amorphous NbTaO5 on Si by ML-r2SCAN with hybrid band edges (remark: a learned potential made the glass; this method failed a lab check) → electron barrier height 0.30 eV
amorphous B0.8Ta0.2O1.7 on 4H-SiC by ML-r2SCAN with hybrid band edges (remark: a learned potential made the glass; this method failed a lab check) → electron barrier height 1.57 eV
amorphous aluminum niobate on InAlAs2 by ML-r2SCAN with hybrid band edges (remark: a learned potential made the glass; this method failed a lab check) → electron barrier height 0.80 eV
amorphous La0.8Ta0.2O1.7 on gallium nitride by ML-r2SCAN with hybrid band edges (remark: a learned potential made the glass; this method failed a lab check) → electron barrier height 1.86 eV